Calculated results with some random noise added

{"compound": "4H-SiC", "system": "P-on-C substitution paired with a vanadium-on-Si substitution", "method": "approximate hybrid DFT (HSE06)", "binding energy (positive if they attract) (P_C(+1) + vanadium_Si(-1) → P_C–vanadium_Si(0)) [eV]": 1.79}
{"compound": "zinc-blende GaAs", "system": "B-on-Ga substitution and one Zn atom in place of a host Ga atom on neighbouring sites", "method": "approximate HSE06", "E_B (neutral) [eV]": -0.24}
{"compound": "α-quartz SiO2", "system": "Ge at a site normally held by Si with one O atom in an interstitial position as its nearest neighbour", "method": "approximate HSE06", "binding energy, neutral complex from neutral partners [eV]": -0.24}
{"compound": "rutile GeO2", "system": "As_Ge-N_O pair", "method": "approximate HSE06", "binding energy (positive if they attract) (As_Ge(+1) + N_O(-1) → As_Ge–N_O(0)) [eV]": 1.21}
{"compound": "m-ZrO2", "system": "complex of a single Sc atom replacing Zr and Mg on the Zr sublattice at nearest-neighbour separation", "method": "approximate HSE06", "remark": "the host may rearrange around Mg_Zr–Sc_Zr(0); the host may rearrange around Mg_Zr(+1)", "energy gain upon Mg_Zr(+1) + Sc_Zr(-1) → Mg_Zr–Sc_Zr(0) [eV]": 0.38}
{"compound": "monoclinic HfO2", "system": "In on Hf's site next to N on O's site", "method": "approximate HSE06", "complex binding energy, In_Hf(-1) + N_O(-1) → In_Hf–N_O(-2) [eV]": -0.2}
{"compound": "HfZrO4", "space_group": "Pc", "system": "extra, interstitial oxygen atom beside tungsten on the hafnium site, an ordered alloy", "method": "approximate HSE06", "reaction energy gain for W_Hf(+2) + O_i(0) → W_Hf–O_i(+2) [eV]": 0.49}
{"compound": "h-BN", "space_group": "P63/mmc", "system": "Al_B-C_B complex", "method": "approximate HSE06", "stabilization energy of the pair in Al_B(0) + C_B(+1) → Al_B–C_B(+1) [eV]": 0.63}
{"compound": "zinc-blende InP", "system": "P vacancy adjacent to Se at a site normally held by P", "method": "approximate HSE06", "energy released by the reaction Se_P(+1) + v_P(+1) → Se_P–v_P(+2) [eV]": 0.05}
{"compound": "β-Ga2O3", "system": "complex of a N_O substitution and a Li_i interstitial", "method": "approximate HSE06", "Fermi-level-dependent binding energy at the conduction band's bottom [eV]": 0.85}
{"compound": "wurtzite GaN", "system": "complex of a Be atom occupying a Ga site and a N vacancy", "method": "approximate HSE06", "pair binding energy at total charge 0 [eV]": 1.24}
{"compound": "alpha-Al2O3", "space_group": "R-3c", "system": "one Ga atom in place of a host Al atom immediately neighbouring Zn at a site normally held by Al", "method": "approximate HSE06", "defect-pair binding energy for Ga_Al(0) + Zn_Al(+1) → Ga_Al–Zn_Al(+1) [eV]": 0.67}
{"compound": "hexagonal La2O3", "space_group": "P-3m1", "system": "Zr on La's site next to interstitial O", "method": "approximate HSE06", "remark": "the host may rearrange around Zr_La–O_i(-3)", "binding energy (attraction positive) for Zr_La(-1) + O_i(-2) → Zr_La–O_i(-3) [eV]": 0.11}
{"compound": "silicon", "system": "S_Si substitutional defect with As on the Si sublattice as its nearest neighbour", "method": "approximate HSE06", "binding energy for As_Si(+1) + S_Si(0) → As_Si–S_Si(+1) [eV]": 0.93}
{"compound": "rhombohedral LaAlO3", "space_group": "R-3c", "system": "Sr on La's site next to a vacancy of Al", "method": "approximate HSE06", "remark": "the host may rearrange around Sr_La–v_Al(+1); a lower state of Sr_La–v_Al(+1) may be missing; the host may rearrange around v_Al(+2); a lower state of v_Al(+2) may be missing", "energy released by the reaction Sr_La(-1) + v_Al(+2) → Sr_La–v_Al(+1) [eV]": 0.97}
{"compound": "crystalline InGaZnO4, with Ga and Zn ordered in rows", "system": "N on O's site next to Si on Ga's site", "method": "approximate HSE06", "binding energy (positive if they attract) (Fermi level at the conduction band's bottom) [eV]": 0.46}
{"compound": "ZrSiO4", "space_group": "I41/amd", "system": "Y on the Zr sublattice paired with the N-on-O substitution at nearest-neighbour distance", "method": "approximate HSE06", "E_B (neutral) [eV]": 2.26}